# Estimates from a network trained on simulations for real and hypothetical materials (not calculations)

| crystal | space group | theory | N(EF) including spin-orbit coupling [per eV per atom] |
|---|---|---|---|
| Ga₄Rh₅Ta | P4/mmm | ML-r²SCAN | 0.304 |
| Hf4Pd2Ge5 | P2/m | ML-r²SCAN | 0.405 |